* Rh15AgV9Zr8(113) (Pmmm, #47): ML-DFT (r2SCAN) γ_surf 2.12 J m-2
* Hf2Pt2GaSb (I-42d): ML-DFT (r2SCAN) low-frequency dielectric constant 19.5